Surrogate-model predictions

We ran ML-r2SCAN on W in interstitial configuration with charge +2 in 3C-SiC and found that its migration enthalpy is 1.99 eV.
We ran ML-predicted r2SCAN on Sr hopping via vacancies in ZnO (P63mc) (wurtzite, on Zn's site, paired with a vacancy of Zn, charge -2) and found that its migration barrier is 1.47 eV.
When migration of interstitial He in In2O3 (Ia-3) (bixbyite, charge +2) is calculated with estimated r2SCAN, the hopping barrier for long-range diffusion is 1.19 eV.
We ran estimated r2SCAN on C on interstitial sites [-2] in GeO2 (α-quartz) and found that its migration barrier is 1.89 eV.